These calculated values have been blurred a little, so none is exact

approximate HSE06 predicts that a nearest-neighbor pair of nitrogen replacing an oxygen atom and calcium in place of one hafnium atom in monoclinic HfO2 (remark: the host may rearrange around Ca_Hf–N_O(+4); Ca_Hf–N_O(+4) may not be converged) has a transition level for +4/+3 relative to the VBM of 0.73 eV.
approximate HSE06 gives substitutional O on the C site paired with a single Sc atom replacing Si at nearest-neighbour distance in 4H-SiC (P63mc) a ε(+1/0) referenced to the valence band edge of 3.18 eV.